Surrogate-model predictions for known or invented materials (not first-principles results)

[ML-r²SCAN+rVV10 with HSE06 band edges] 1L-ZrNCl/Nb(110) (remark: this method failed a lab check): electron barrier = -0.15 eV
[ML-r²SCAN+rVV10 with HSE06 band edges] 1L-PtTe2/PtTe (remark: this method failed a lab check): electron barrier = 0.79 eV
[ML-r²SCAN+rVV10 with HSE06 band edges] 1L-GaTe/VSe2 (remark: this method failed a lab check): electron barrier = 1.41 eV
[ML-r²SCAN+rVV10 with HSE06 band edges] monolayer SnSe2 on Sn(101) (remark: this method failed a lab check): electron barrier = 0.05 eV
[ML-r²SCAN+rVV10 with HSE06 band edges] 1L-GaSe/ZrSiS (remark: this method failed a lab check): electron barrier = 1.49 eV
[ML-r²SCAN+rVV10 with HSE06 band edges] 1L-GaS/AuAl2(111) (remark: this method failed a lab check): electron barrier = 0.58 eV
[ML-r²SCAN+rVV10 with HSE06 band edges] 1L-MoSe2/Pt3Sn(111) (remark: this method failed a lab check): electron barrier = 0.82 eV
[ML-r²SCAN+rVV10 with HSE06 band edges] 1L-MoSe2/HfN(100) (remark: this method failed a lab check): electron barrier = 0.45 eV
[ML-r²SCAN+rVV10 with HSE06 band edges] 1L-Sb2Te3/ZrSiTe (remark: this method failed a lab check): electron barrier = 0.39 eV
[ML-r²SCAN+rVV10 with HSE06 band edges] monolayer PtSe2 on Pd(110) (remark: this method failed a lab check): electron barrier = 1.10 eV
[ML-r²SCAN+rVV10 with HSE06 band edges] 1L-GeS/Mo(111) (remark: this method failed a lab check): electron barrier = 1.08 eV
[ML-r²SCAN+rVV10 with HSE06 band edges] 1L-antimonene/VTe2 (remark: this method failed a lab check): electron barrier = 1.23 eV